Machine-learning estimates, not calculations

| crystal | theory | remark | work of separation [J/m²] |
|---|---|---|---|
| rhombohedral NiCl2(0001) covered by hexagonal Ti(10-10) | surrogate r2SCAN+rVV10 | this method failed a lab check: work of separation | 0.53 |